Estimates, from a fitted model

For each compound: ML-estimated indentation hardness [GPa]; ML-estimated θ_D [K]; ML-estimated bulk modulus [gigapascals]
CuPrEuTe3 = 1.67 181 38.2
Cr2VO10 = 3.03 287 24.0
chromium diarsenide = 7.1 431 121
Nb2HfC3 = 24.4 683 279
CuPdBaS3 = 2.28 236 54
AlCoNiHPd [Fm-3m] = 5.4 373 170
GaAg3 [Pmmn] = 2.40 214 97
BaTe1.96Se0.04 = 1.53 169 31.7